Surrogate-model predictions

Compound	System	Functional	Fixed-charge binding energy (q = -2) [eV]
4H-SiC	complex of substitutional palladium on the silicon sublattice and a carbon interstitial	ML-predicted HSE06	1.67